Machine-learning estimates, not calculations

Q: What does ML-estimated HSE06 give for Zn on Ge's site next to interstitial Na in diamond-cubic Ge [Fd-3m]?
A: The binding energy for p-type limit, E<sub>F</sub> = E<sub>v</sub> (> 0 is attractive) is 0.71 eV.

Q: What does ML-estimated HSE06 give for the Ta–Be complex (Ta<sub>Ga</sub>–Be<sub>i</sub>) in wurtzite gallium nitride [P6<sub>3</sub>mc]?
A: The binding energy for n-type limit, E<sub>F</sub> = E<sub>c</sub> (> 0 is attractive) is 0.79 eV.

Q: What does estimated HSE06 give for the Te–Cl complex (Te<sub>C</sub>–Cl<sub>i</sub>) in C (carbon) [Fd-3m] (remark: shallow levels aren't counted)?
A: The ε(3+/2+) − E<sub>v</sub> is 0.72 eV.

Task: estimate the surrogate HSE06 result for interstitial Cr next to interstitial Li in wurtzite ZnO [P63mc] (remark: shallow levels aren't counted).
Answer: ε(2+/+) − E<sub>v</sub> 1.8 eV

Q: What does ML-HSE06 give for the C–P complex (C<sub>O</sub>–P<sub>Hf</sub>) in HfO<sub>2</sub> (hafnia) [Pca2<sub>1</sub>] (remark: shallow levels aren't counted)?
A: The ε(3+/−) − E<sub>v</sub> is 3.14 eV.

Q: What does ML-HSE06 give for the Sr–N complex (Sr<sub>Zr</sub>–N<sub>i</sub>) in m-zirconium dioxide (remark: shallow levels aren't counted)?
A: The ε(−/3−) − E<sub>v</sub> is 3.06 eV.

Q: What does ML-HSE06 give for Mg on Zn's site next to W on Zn's site in zinc-blende ZnS [F-43m]?
A: The binding energy for Mg<sub>Zn</sub><sup>0</sup> + W<sub>Zn</sub><sup>0</sup> → (Mg<sub>Zn</sub>–W<sub>Zn</sub>)<sup>0</sup> (> 0 is attractive) is 0.12 eV.

Q: What does surrogate HSE06 give for Cr migration by the interstitial mechanism in CdTe [F-43m] (zinc-blende, charge 0)?
A: The migration barrier is 0.57 eV.

Task: estimate the ML-estimated HSE06 result for Be on Hf's site next to N on O's site in HfZrO4 [Pc] (an ordered alloy).
Answer: binding energy for neutral pair from neutral constituents (> 0 is attractive) 3.28 eV

Q: What does estimated HSE06 give for the Cu–I complex (Cu<sub>Sc</sub>–I<sub>O</sub>) in cubic scandia?
A: The binding energy for neutral pair from neutral constituents (> 0 is attractive) is 5.43 eV.

Task: estimate the ML-estimated HSE06 result for the vacancy–Ni complex (V<sub>O</sub>–Ni<sub>i</sub>) in rutile tin dioxide [P4<sub>2</sub>/mnm].
Answer: binding energy for V<sub>O</sub><sup>+</sup> + Ni<sub>i</sub><sup>+</sup> → (V<sub>O</sub>–Ni<sub>i</sub>)<sup>2+</sup> (> 0 is attractive) 0.75 eV

Q: What does ML-estimated HSE06 give for the Y–H complex (Y<sub>B</sub>–H<sub>i</sub>) in h-boron nitride [P6<sub>3</sub>/mmc] (remark: shallow levels aren't counted)?
A: The ε(+/−) − E<sub>v</sub> is 3.45 eV.

Task: estimate the ML-estimated HSE06 result for the Ag–Ti complex (Ag<sub>Ga</sub>–Ti<sub>Ga</sub>) in cubic gallium arsenide (remark: shallow levels aren't counted).
Answer: acceptor ionization energy (0/−) 0.29 eV

Q: What does ML-estimated HSE06 give for the Cl–Cu complex (Cl<sub>C</sub>–Cu<sub>i</sub>) in 4H-silicon carbide [P6<sub>3</sub>mc] (remark: shallow levels aren't counted)?
A: The acceptor ionization energy (0/−) is 3.07 eV.

Task: estimate the estimated HSE06 result for Mg on W's site next to Mg on W's site in 2H-WSe2 [P63/mmc].
Answer: binding energy for Mg<sub>W</sub><sup>0</sup> + Mg<sub>W</sub><sup>0</sup> → (Mg<sub>W</sub>–Mg<sub>W</sub>)<sup>0</sup> (> 0 is attractive) 1.59 eV

Q: What does surrogate HSE06 give for the C–Na complex (C<sub>Si</sub>–Na<sub>Ge</sub>) in zinc-blende SiGe (ordered arrangement of the alloy atoms)?
A: The binding energy for neutral pair from neutral constituents (> 0 is attractive) is 1.04 eV.

Q: What does surrogate HSE06 give for the Mn–S complex (Mn<sub>Al</sub>–S<sub>N</sub>) in wurtzite aluminum nitride [P6<sub>3</sub>mc] (remark: shallow levels aren't counted)?
A: The acceptor ionization energy (0/−) is 5.4 eV.

Q: What does ML-estimated HSE06 give for the F–Te complex (F<sub>O</sub>–Te<sub>O</sub>) in alpha-tin monoxide?
A: The binding energy for F<sub>O</sub><sup>+</sup> + Te<sub>O</sub><sup>0</sup> → (F<sub>O</sub>–Te<sub>O</sub>)<sup>+</sup> (> 0 is attractive) is 0.2 eV.

Q: What does ML-predicted HSE06 give for the Sc–Mn complex (Sc<sub>La</sub>–Mn<sub>i</sub>) in rhombohedral LAO [R-3c] (remark: shallow levels aren't counted)?
A: The ε(2+/+) − E<sub>v</sub> is 2.76 eV.

Q: What does ML-HSE06 give for the Sn–vacancy complex (Sn<sub>Si</sub>–V<sub>Si</sub>) in low quartz (silica)?
A: The binding energy for p-type limit, E<sub>F</sub> = E<sub>v</sub> (> 0 is attractive) is 2.55 eV.

Q: What does surrogate HSE06 give for the Al–Ti complex (Al<sub>Mg</sub>–Ti<sub>Mg</sub>) in MgO (magnesium oxide) [Fm-3m]?
A: The binding energy for Al<sub>Mg</sub><sup>+</sup> + Ti<sub>Mg</sub><sup>+</sup> → (Al<sub>Mg</sub>–Ti<sub>Mg</sub>)<sup>2+</sup> (> 0 is attractive) is -0.38 eV.

Task: estimate the ML-estimated HSE06 result for Cl on O's site next to interstitial F in HfSiO4 [I41/amd].
Answer: binding energy for Cl<sub>O</sub><sup>+</sup> + F<sub>i</sub><sup>0</sup> → (Cl<sub>O</sub>–F<sub>i</sub>)<sup>+</sup> (> 0 is attractive) 0.77 eV

Q: What does ML-predicted HSE06 give for the S–vacancy complex (S<sub>O</sub>–V<sub>In</sub>) in bixbyite indium(III) oxide?
A: The binding energy for S<sub>O</sub><sup>4+</sup> + V<sub>In</sub><sup>+</sup> → (S<sub>O</sub>–V<sub>In</sub>)<sup>5+</sup> (> 0 is attractive) is 6.71 eV.

Task: estimate the surrogate HSE06 result for the Cd–Sc complex (Cd<sub>Ge</sub>–Sc<sub>Ge</sub>) in rutile germania.
Answer: binding energy for Cd<sub>Ge</sub><sup>-</sup> + Sc<sub>Ge</sub><sup>-</sup> → (Cd<sub>Ge</sub>–Sc<sub>Ge</sub>)<sup>2-</sup> (> 0 is attractive) -0.07 eV